Surrogate-model predictions

| Compound | Symmetry | System | Functional | Remark | Result |
|---|---|---|---|---|---|
| α-quartz SiO2 | - | As on Si's site next to Zn on Si's site | surrogate HSE06 | - | binding energy (positive if they attract) (As_Si(+1) + Zn_Si(-2) → As_Si–Zn_Si(-1)) 2.43 eV |
| 4H-SiC | - | complex of substitutional Be on the Si sublattice and a Ti atom occupying a C site | estimated HSE06 | - | neutral-state association energy 3.47 eV |
| Si-I | - | extra Cr atom between lattice sites directly beside an extra C atom between lattice sites | estimated HSE06 | shallow levels aren't counted | transition level above valence band (+1/0) 0.25 eV |
| monoclinic HfO2 | - | nearest-neighbor pair of Si at a Hf site and Cu on the Hf site | ML-HSE06 | shallow levels aren't counted | CBM-referenced depth of ε(-1/-2) 3.66 eV |
| h-BN | - | substitutional Mg on the B sublattice beside a Ga atom occupying a B site | estimated HSE06 | - | neutral binding energy 0.5 eV |
| wurtzite AlN | - | P on interstitial sites in the +3 charge state | ML-predicted HSE06 | - | rate-limiting migration barrier 1.52 eV |
| β-Ga2O3 | - | nearest-neighbor pair of substitutional silicon on the oxygen sublattice and phosphorus in place of one gallium atom | ML-HSE06 | - | binding energy evaluated at the host's own trapped hole's level -1.73 eV |
| orthorhombic Si2N2O | - | complex of Ti substituting for Si and Nb substituting for Si at nearest-neighbour separation | ML-predicted HSE06 | shallow levels aren't counted | transition level above valence band (0/-1) 4.17 eV |
| rutile GeO2 | P42/mnm | nearest-neighbor pair of fluorine in place of one oxygen atom and cadmium replacing a germanium atom | ML-predicted HSE06 | shallow levels aren't counted | E(+1/0) − E_VBM 0.45 eV |
| rutile SnO2 | P42/mnm | single Li interstitial and Mo at a site normally held by Sn side by side | ML-estimated HSE06 | shallow levels aren't counted | thermodynamic charge transition level (+2/+1) from the valence band 2.22 eV |
| W | - | As substituting W and migrating via a W vacancy, bcc | ML-estimated r2SCAN | - | hopping barrier for long-range diffusion 2.12 eV |
| bixbyite Sc2O3 | - | nitrogen atom occupying an oxygen site paired with an extra, interstitial cobalt atom | ML-HSE06 | shallow levels aren't counted | transition level above valence band (+1/0) 3.34 eV |